# A fitted model's guesses for possibly hypothetical materials

Formula, Functional, Interfacial energy per unit area (γ_int) [J/m^2]
Zr on Ge(110), ML-r²SCAN, -1.96
V2Ga5 contact on BP(110), ML-r²SCAN, 1.75
Gd3Si5 on ZnSe(001), ML-r²SCAN, -0.60
Nb2AlC on AlN(10-10), ML-r²SCAN, 1.85
Ti4P3 contact on ZnS(110), ML-r²SCAN, 0.47
NbRh on CdSe(000-1), ML-r²SCAN, 0.50
RhIn contact on AlGaAs2(001), ML-r²SCAN, 0.83
Y3Si5 contact on InAlAs2(110), ML-r²SCAN, 0.00
Cr3Si on GaN(10-10), ML-r²SCAN, 2.59
ScRu contact on 3C-SiC(110), ML-r²SCAN, 1.11
LaB6 contact on GaN(10-10), ML-r²SCAN, 1.86
TaIr contact on CdTe(110), ML-r²SCAN, 1.34
LaC2 on CdTe(001), ML-r²SCAN, -0.74
Zr5Te4 contact on ZnS(001), ML-r²SCAN, -0.12
ZrRu2 contact on 3C-SiC(110), ML-r²SCAN, 1.60
VCoSi contact on AlGaSb2(001), ML-r²SCAN, 1.65